ML-r2SCAN gives Ba4In6O13 (Iba2) (at 300 K) a lattice thermal conductivity κ_pure of isotopically pure material of 1.68 W/(m K).
ML-r2SCAN+rVV10 gives Cs2Sm2Zn2Te3Se3 (P1) (temperature: 300) an isotopically pure average lattice thermal conductivity at 300 K (r2SCAN, BTE) of 0.79 W/(m K).
ML-r2SCAN+U predicts that BaV4O9 (P2/c) (evaluated at temperature T = 300 K) has a lattice thermal conductivity κ_pure of isotopically pure material of 3.4 W/(m K).
ML-r2SCAN predicts that Mg5BeS6 (I-42d) (at 300 K) has a lattice thermal conductivity κ_pure of isotopically pure material of 17.3 W/(m K).
ML-r2SCAN+rVV10 predicts that CsLuZnTe3 (Cmcm) (evaluated at temperature T = 300 K) has a lattice thermal conductivity κ_pure of isotopically pure material of 1.22 W/(m K).
ML-r2SCAN+rVV10 gives Ag2WSe4 (I-42m) (evaluated at temperature T = 300 K) a lattice thermal conductivity κ_pure of isotopically pure material of 1.58 W/(m K).
ML-r2SCAN+U gives MnV4O12 (P1) (evaluated at temperature T = 300 K) a lattice thermal conductivity κ_pure of isotopically pure material of 3.06 W/(m K).
ML-r2SCAN+rVV10 gives Ge4Se3Te (P-1) (evaluated at temperature T = 300 K) a lattice thermal conductivity κ_pure of isotopically pure material of 3.00 W/(m K).
ML-r2SCAN gives KSnAs (P63mc) (evaluated at temperature T = 300 K) a lattice thermal conductivity κ_pure of isotopically pure material of 3.3 W/(m K).
ML-r2SCAN+U gives Mg4Cr3FeB4O16 (Pnma) (evaluated at temperature T = 300 K) a lattice thermal conductivity κ_pure of isotopically pure material of 11.1 W/(m K).
ML-r2SCAN predicts that OsMo7S16 (Amm2) has an isotopically pure average lattice thermal conductivity at 300 K (r2SCAN, BTE) of 46 W/(m K).
ML-r2SCAN gives Mg2Ge2Te4Se (P-421m) an isotopically pure average lattice thermal conductivity at 300 K (r2SCAN, BTE) of 2.60 W/(m K).